Surrogate-model predictions

Within surrogate HSE06, the Nb_Al-W_Al complex in corundum (Al2O3) (remark: shallow levels aren't counted) is found to have a +4/+3 level below the conduction band minimum of 5.63 eV.
The Ti_Ga-V_Ga complex in zinc-blende GaP was studied in ML-estimated HSE06 (remark: shallow levels aren't counted), where its CBM-referenced depth of ε(-1/-2) equals 1.3 eV.